Within ML-r2SCAN+rVV10, paired Cr-on-Pd and Pd-on-Cr antisites in Cr2PdSe4 (Fd-3m, no. 227) (charge: 0) is found to have a formation energy of a close antisite pair of 0.4 eV.
Within ML-r²SCAN, paired Sr-on-Ni and Ni-on-Sr antisites in Au8Ni4Sr (I4/mmm, no. 139) (charge: 0) is found to have a formation energy of a close antisite pair of 2.4 eV.
Within ML-r²SCAN, paired Sc-on-Ga and Ga-on-Sc antisites in GaSc3O (Pm-3m, no. 221) (charge: 0) is found to have a formation energy of a close antisite pair of 4.0 eV.
Mg and Sb on each other's sites in Mg4Ni8Sb6O3 (Cmcm) (charge: 0) was studied in ML-r2SCAN+rVV10, where its formation energy of a close antisite pair equals 1.8 eV.
Paired Co-on-Ga and Ga-on-Co antisites in ordered CoGa0.75Al0.25 (P4/mmm, no. 123) (charge: 0) was studied in ML-r²SCAN, where its formation energy of a close antisite pair equals 1.5 eV.
In and Pd on each other's sites in Sr6Pd2In (Immm) (charge: 0) was studied in ML-r²SCAN, where its formation energy of a close antisite pair equals 0.7 eV.
Paired La-on-Nb and Nb-on-La antisites in Nb4LaS8 (P6_3/mmc, no. 194) (charge: 0) was studied in ML-r²SCAN, where its formation energy of a close antisite pair equals 4.7 eV.
Within ML-r²SCAN, Ga and Rh on each other's sites in Rh3Ga7 (Im-3m) (charge: 0) is found to have a formation energy of a close antisite pair of 1.7 eV.
Within ML-r2SCAN+rVV10, paired Te-on-Ag and Ag-on-Te antisites in ordered AgTe0.5S1.5 (Cc, no. 9) (charge: 0) is found to have a formation energy of a close antisite pair of 1.6 eV.
Paired Ta-on-Ge and Ge-on-Ta antisites in Ge4TaN4 (I4/m, no. 87) (charge: 0) was studied in ML-r²SCAN, where its formation energy of a close antisite pair equals 2.3 eV.
Within ML-r²SCAN, paired Ni-on-Pd and Pd-on-Ni antisites in PdNi4 (Cm, no. 8) (charge: 0) is found to have a formation energy of a close antisite pair of -0.2 eV.
Within ML-r²SCAN, C and N on each other's sites in Al7C3N3 (P63mc) (charge: 0) is found to have a formation energy of a close antisite pair of -1.1 eV.